Estimates for ideal, clean interfaces

Formula & Theory & Remark & Ideal work of separation [J m-2] \\
\hline
fcc Ag(100) grown on hexagonal YGa2(0001) & ML-r2SCAN+rVV10 & - & 2.2 \\
tetragonal ZrH2(101) grown on trigonal CaI2(0001) & ML-r2SCAN+rVV10 & this method failed a lab check: work of separation & 0.22 \\